Estimated by a model fitted to DFT

[estimated r2SCAN+rVV10] ZrMo2O8 (20-1) covered by hexagonal ZnS (0001)A: work of separation = 1.27 J/m²
[estimated r2SCAN+rVV10] TiAl (101) covered by Nb3Si (100): work of separation = 3.59 J/m²